Predictions of a model fitted to DFT for materials that may not exist (not first-principles results)

We ran ML-HSE06 with spin–orbit coupling on the Al0.9375In0.0625Sb/In0.0625Al0.9375As0.5625Sb0.4375 heterojunction grown on GaSb(001) (remark: this method failed a lab check) and found that its CBM of In0.0625Al0.9375As0.5625Sb0.4375 relative to In0.0625Al0.9375Sb is -0.34 eV. When an amorphous SiO2/HfO2 stack with an oxide layer whose cations are 75% yttrium and 25% holmium is calculated with ML-DFT-r2SCAN (remark: a learned potential made the glass; this method failed a lab check; the HfO2 is largely crystalline), the ΔVt is -0.377 V. We ran ML-r2SCAN+rVV10 with HSE06 band edges on P42/mnm CoF2(101) on Pmc21 InGaN2(110) [wurtzite (10-10)] and found that its VBM of CoF2 relative to InGaN2 is -0.87 eV. We ran ML-r2SCAN+rVV10 with HSE06 band edges on the ZrTe2/1L-Bi2Se3 contact (remark: this method failed a lab check) and found that its Schottky barrier height for electrons is -0.36 eV. When NaN3(01-12) covered by NaH(100) is calculated with ML-r2SCAN+rVV10 with HSE06 band edges, the VBM of NaH relative to NaN3 is 1.06 eV. When Li2CrCl4 [Pmn2_1] is calculated with ML-r2SCAN+U and HSE06, the ε(0) is 8.1. When C16H8Cl3Cu2N4S4Se4 [P-1] is calculated with ML-r2SCAN+rVV10, the estimated E_gap is 0.28 eV. When the (10-2) surface of Sr2As6O11 [P1] (from the bulk band edges) is calculated with ML-DFT-r2SCAN, the ionization potential is 5.79 eV. When fluorine-site oxygen in ordered Ba0.5Sr0.5AgTeF [P4mm] is calculated with ML-r2SCAN with HSE06 band edges (remark: further charges may be stable), the (0/−) level relative to the valence band maximum is 0.05 eV. When LiIn4Al3As6Te2 [P-4m2] is calculated with ML-r2SCAN and r2SCAN+rVV10, the high-frequency dielectric constant is 9.0. We ran ML-DFT-r2SCAN on ZrCoSb [F-43m] and found that its high-frequency dielectric constant is 16.9. We ran ML-r2SCAN+rVV10 on Cr(110) on Ta2Si(101) (CuAl2 structure) (remark: this method failed a lab check) and found that its ideal work of separation is 4.33 J/m^2.